Calculated results with some random noise added

formula & symmetry & case & functional & remark & result \\
\hline
HfSiO4 & I4_1/amd & nearest-neighbor Al_Si–H_i pair & approximate HSE06 & - & binding energy (positive means attraction) for Al_Si (q = 0) + H_i (q = +1) → (Al_Si–H_i) (q = +1) 0.6 eV \\
quartz (SiO2) & P3_221 & nearest-neighbor Hf_Si–V_Si pair & approximate HSE06 & Hf_Si–v_Si can rearrange into a lower defect & binding energy (positive means attraction) for Hf_Si (q = 0) + V_Si (q = 0) → (Hf_Si–V_Si) (q = 0) 2.46 eV \\
diamond cubic Si & Fd-3m & nearest-neighbor S_Si–Sn_Si pair & approximate HSE06 & - & binding energy (positive means attraction) for neutral defects 0.57 eV \\
ordered Hf0.5Zr0.5O2 & Pc & nearest-neighbor Mg_Hf–Ti_Hf pair, alloy with ordered site occupancy & approximate HSE06 & - & binding energy (positive means attraction) for Mg_Hf (q = -2) + Ti_Hf (q = -2) → (Mg_Hf–Ti_Hf) (q = -4) -0.26 eV \\
monoclinic HfO2 & P21/c & N on O's site next to a vacancy of O & approximate HSE06 & - & binding energy (positive means attraction) for N_O (q = +1) + V_O (q = +2) → (N_O–V_O) (q = +3) 0.13 eV \\
wurtzite GaN & - & nearest-neighbor B_Ga–In_Ga pair & approximate HSE06 & - & binding energy (positive means attraction) for B_Ga (q = +1) + In_Ga (q = 0) → (B_Ga–In_Ga) (q = +1) 0.09 eV \\
bixbyite In2O3 & Ia-3 & N on O's site next to Zn on In's site & approximate HSE06 & - & binding energy (positive means attraction) for N_O (q = 0) + Zn_In (q = -1) → (N_O–Zn_In) (q = -1) 0.58 eV \\
wurtzite ZnO & P6_3mc & nearest-neighbor Cl_O–Na_Zn pair & approximate HSE06 & a level of Na_Zn may be missing & binding energy (positive means attraction) for Cl_O (q = +1) + Na_Zn (q = -1) → (Cl_O–Na_Zn) (q = 0) 0.55 eV \\
monoclinic Ga2O3 & - & nearest-neighbor Zr_Ga–O_i pair & approximate HSE06 & - & binding energy (positive means attraction) for E_F at midgap 0.44 eV \\
rutile TiO2 & - & nearest-neighbor Mg_Ti–Nb_Ti pair & approximate HSE06 & sensitive to the host's soft mode & binding energy (positive means attraction) for E_F at midgap -0.05 eV \\
zinc-blende SiGe & F-43m & B on Ge's site next to Ga on Si's site, an ordered alloy & approximate HSE06 & - & binding energy (positive means attraction) for B_Ge (q = -1) + Ga_Si (q = -1) → (B_Ge–Ga_Si) (q = -2) 0.09 eV \\
4H-SiC & - & nearest-neighbor Mg_Si–N_C pair & approximate HSE06 & - & binding energy (positive means attraction) for Mg_Si (q = -2) + N_C (q = +1) → (Mg_Si–N_C) (q = -1) 2.13 eV \\
m-ZrO2 & - & nearest-neighbor Ga_Zr–Ta_Zr pair & approximate HSE06 & - & binding energy (positive means attraction) for Ga_Zr (q = -1) + Ta_Zr (q = +1) → (Ga_Zr–Ta_Zr) (q = 0) 0.38 eV \\
CaF2 & Fm-3m & nearest-neighbor Na_Ca–F_i pair & approximate HSE06 & - & binding energy (positive means attraction) for Na_Ca (q = -1) + F_i (q = 0) → (Na_Ca–F_i) (q = -1) 0.32 eV \\
zinc-blende InP & F-43m & nearest-neighbor Be_In–V_P pair & approximate HSE06 & - & binding energy (positive means attraction) for neutral defects 1.43 eV \\
sapphire (Al2O3) & - & nearest-neighbor Ga_Al–Mg_Al pair & approximate HSE06 & some electrons of Ga_Al–Mg_Al(-3) may be the host's own; some electrons of Ga_Al(-2) may be the host's own & binding energy (positive means attraction) for Ga_Al (q = -2) + Mg_Al (q = -1) → (Ga_Al–Mg_Al) (q = -3) -0.83 eV \\
wurtzite AlN & P6_3mc & nearest-neighbor Sc_Al–Y_Al pair & approximate HSE06 & - & binding energy (positive means attraction) for E_F at the VBM -0.4 eV \\
alpha-quartz GeO2 & P3121 & F on O's site next to a vacancy of O & approximate HSE06 & - & binding energy (positive means attraction) for neutral defects 0.82 eV \\
2H-MoS2 & - & nearest-neighbor Se_S–Ta_Mo pair & approximate HSE06 & - & binding energy (positive means attraction) for Se_S (q = 0) + Ta_Mo (q = -1) → (Se_S–Ta_Mo) (q = -1) -0.06 eV \\
hexagonal La2O3 & P-3m1 & nearest-neighbor Sr_La–Sr_La pair & approximate HSE06 & - & binding energy (positive means attraction) for E_F at the CBM 0.01 eV \\
beta-Si3N4 & P6_3/m & nearest-neighbor B_Si–Ge_Si pair & approximate HSE06 & some electrons of B_Si–Ge_Si(-3) may be the host's own & binding energy (positive means attraction) for B_Si (q = -1) + Ge_Si (q = -2) → (B_Si–Ge_Si) (q = -3) -0.68 eV \\
zinc-blende AlAs & F-43m & nearest-neighbor Be_Al–O_As pair & approximate HSE06 & - & binding energy (positive means attraction) for neutral defects 2.92 eV \\
2H-WSe2 & - & nearest-neighbor Cl_Se–Re_W pair & approximate HSE06 & the donor level of Re_W is probably too deep & binding energy (positive means attraction) for neutral defects 0.92 eV \\
2H-WS2 & P63/mmc & Re on W's site next to interstitial H & approximate HSE06 & the donor level of Re_W is probably too deep & binding energy (positive means attraction) for Re_W (q = 0) + H_i (q = 0) → (Re_W–H_i) (q = 0) 1.05 eV \\